Machine-learning estimates, not calculations

Crystal; Functional; Remark; Work of separation [J/m2]
P63/mmc PdTe(10-11) on P63/mmc Zn(0001); ML-predicted r²SCAN+rVV10; -; 1.41
LiBr(110)/AlAs(110) interface; ML-predicted r²SCAN+rVV10; -; 0.79
C2/c Cu6Sn5(100) on C2/m NbTe2(20-1); ML-predicted r²SCAN+rVV10; -; 0.73
Sr3V2O8(01-12)/trigonal Si3N4(10-10) interface; ML-predicted r²SCAN+rVV10; -; 2.02
Ni(111)/Cu2SiSe3(010) interface; ML-predicted r²SCAN+rVV10; this method failed a lab check: work of separation; 2.21
Co2AlSi2(0001)/Mg2Ge(111) interface; ML-predicted r²SCAN+rVV10; this method failed a lab check: work of separation; 1.36
Na2PtO2(001)/GaP(110) interface; ML-predicted r²SCAN+rVV10; -; 0.47
Im-3m V(110) on Fd-3m C(111); ML-predicted r²SCAN+rVV10; this method failed a lab check: work of separation; 6.39
Be(0001) on CaF2(111) (fluorite structure); ML-predicted r²SCAN+rVV10; this method failed a lab check: a work of adhesion's change between two substrates; 0.43
PtTe2(0001)/ZrSi(001) interface; ML-predicted r²SCAN+rVV10; -; 1.29
SiSe2(010)/BaZrO3(100) interface; ML-predicted r²SCAN+rVV10; -; 0.4
Pt(001) bonded to Ca-terminated CaZrO3(010); ML-predicted r²SCAN+rVV10; this method failed a lab check: a work of adhesion's change between two substrates; 1.62
LiO(0001)/B6As(01-12) interface; ML-predicted r²SCAN+rVV10; -; 1.25
FeCo(110)/PdHg(101) interface; ML-predicted r²SCAN+rVV10; -; 2.87
I4/mmm Hf3Te2(001) on R-3c Ni3C(01-12); ML-predicted r²SCAN+rVV10; -; 1.53
P6422 TaSi2(0001) on P-3m1 MgO2H2(0001); ML-predicted r²SCAN+rVV10; this method failed a lab check: work of separation; 0.46